Predictions of a model fitted to DFT for possibly hypothetical materials

amorphous Hf0.7Si0.3O2 on Ga2AsSb by ML-r²SCAN with hybrid band edges (remark: a learned potential made the glass; this method failed a lab check) => conduction band offset ΔE_c (positive if lower in Ga2AsSb) 2.94 eV
KTmS2 (space group R-3m), K on S's site by ML-HSE06 hybrid DFT (remark: further charges may be stable; 4f levels left out) => (1+/0) donor level above the valence band 3.03 eV
rhombohedral Hf4Ca3N8 (space group #166) by ML-r2SCAN meta-GGA => bulk elastic modulus 162 GPa
a-Ta0.6Hf0.4OxNy (N/(N+O) = 0.2) by ML-r2SCAN meta-GGA (remark: a learned potential made the glass) => ε(0) 21.9
BiLuO3/PbSn0.5Ti0.5O3 on Sr0.5Ca0.5ZrO3(001) by an ML model of a dielectric-dependent hybrid+SOC (remark: this method failed a lab check) => valence band offset ΔE_v (positive if lower in PbSn0.5Ti0.5O3) 0.24 eV
trigonal V4HfAs2O15 (space group #162) by ML-r²SCAN+U+rVV10 => bulk elastic modulus 48.8 GPa
hexagonal BN(0001) with a V6Si5(010) overlayer by ML-r²SCAN+rVV10 with HSE06 band edges (remark: this method failed a lab check) => Schottky barrier Φ_n 2.67 eV
Nd0.6B0.4O1.09N0.27/GaN interface by ML-r²SCAN with hybrid band edges (remark: a learned potential made the glass; this method failed a lab check; 4f levels left out) => conduction band offset ΔE_c (positive if lower in GaN) 1.85 eV
Mg4Sb2S (space group I-42d) by ML-r2SCAN meta-GGA => ion-clamped dielectric constant (r²SCAN) 8.5
beta-cobalt metal, Si at infinite dilution by ML-r2SCAN meta-GGA => solution energy relative to the elemental solute -1.11 eV
orthorhombic In3Co2La7 (space group #65) by ML-r2SCAN meta-GGA => Drude plasma frequency 2.51 eV
a-Si–C–H (54 at.% Si, 42 at.% C and 4 at.% H, density 2.896 g/cm³) by ML-r²SCAN+rVV10 (remark: a learned potential made the glass) => elastic modulus 273 GPa